ML estimates for known or invented materials

When Ta5W5Mo2 (P4/mmm, #123) is calculated with ML-DFT (r2SCAN), the reflectivity for light of wavelength 450 nm is 52 %.